# Properties predicted by machine learning for possibly hypothetical materials

Task: estimate the ML-r²SCAN result for FrMgF₃ in Pm3̄m, #221.
Answer: elastic constant (C12) 53 GPa

Task: estimate the ML-r2SCAN+U result for NiHfO₂F₂ in P2₁/m, #11 (temp. 300 K).
Answer: frequency below which heat is carried (50%) 58.7 cm-1

Task: estimate the ML-r2SCAN+U result for BiMg₂O₄ in Fddd, #70.
Answer: resistivity times mean free path along best axis 50.8 ×10⁻¹⁶ Ω m²

Q: What does ML-r2SCAN+rVV10 shifted to the HSE06 gap give for Fr6Na3Y3ScI21 in C2/m?
A: The refractive index at 589 nm is 2.00.

Task: estimate the ML-r2SCAN with spin–orbit coupling result for SrAl₄S₇ in Pmn2₁, #31.
Answer: valence spin splitting 0.23 meV

Q: What does ML-r²SCAN give for ordered BaSi₁.₅Ge₀.₅IrPd in I4̄m2, #119?
A: The hydrostatic bulk modulus is 73 GPa.

Q: What does ML-r2SCAN+rVV10 give for La₄O₄Se₃(100) with a Bi₂Se₃(0001) overlayer?
A: The interface dipole is 0.50 eV.

Q: What does ML-r2SCAN+rVV10 give for Hg₂CdTe₃ in Cc, #9 (temp. 300 K)?
A: The median free path (heat carriers) is 13.3 nm.